# Machine-learning estimates for possibly hypothetical materials (not first-principles results)

Crystal  Theory  Interface dipole potential [eV]
tetragonal Li2CN2 (101) deposited on trigonal CdAs2O6 (10-10)  ML-r2SCAN+rVV10  -1.9
tetragonal AgAlS2 (103) deposited on orthorhombic Ca2Si (011), fit 3  ML-r2SCAN+rVV10  2.4
Im-3m Na(110) on P63/mmc MoTe2(0001)  ML-r2SCAN+rVV10  -1.2
tetragonal PbTiO3 (100) deposited on monoclinic SrAl4O7 (001)  ML-r2SCAN+rVV10  -0.3
monoclinic LaVO4 (001) deposited on orthorhombic CaNb2O4 (010)  ML-r2SCAN+rVV10  1.5
C2/c SnNb2O6(100) on P6322 BaAl2O4(0001)  ML-r2SCAN+rVV10  0.3
cubic Li2Te (110) deposited on cubic ZnS (100), fit 2  ML-r2SCAN+rVV10  -0.5
R-3m PtCoO2(01-12) on P4/nmm SnO(001)  ML-r2SCAN+rVV10  1.3